Neural-network predictions for known or invented materials (not simulated directly)

[ML-r2SCAN] BaSn2BrF5 [P4/nmm]: incompressibility = 27.1 GPa
[ML-HSE06] BeZn2P2 [I-42d]: estimated electronic band gap = 1.36 eV
[ML-r2SCAN+rVV10] Tl(0001) on Y2SiO5(−111) (X2 oxyorthosilicate structure) (remark: this method failed a lab check): interfacial cleavage energy = 0.58 J m⁻²
[ML-r2SCAN+rVV10 with HSE06 band edges] Fm-3m KF(100) on Cmcm Ta3N5(001): valence-band edge of KF above that of Ta₃N₅ = -4.69 eV
[an ML model of a dielectric-dependent hybrid + spin-orbit coupling] PbTi₀.₂₅Sn₀.₇₅O₃/SrSn₀.₂₅Hf₀.₇₅O₃ heterojunction on a (001) LaScO₃ substrate (remark: this method failed a lab check): conduction-band edge of SrHf₀.₇₅Sn₀.₂₅O₃ above that of PbSn₀.₇₅Ti₀.₂₅O₃ = 2.25 eV
[ML-HSE06] Se₄SiV₄ [No. 55]: estimated electronic band gap = 0.34 eV
[ML-r2SCAN] (11-20) CSnTiV surface [No. 186]: electron work function = 3.71 eV
[ML-r2SCAN] CaPZn [No. 12], calculated at 300 K: isotopically pure lattice thermal conductivity = 4.8 W/m-K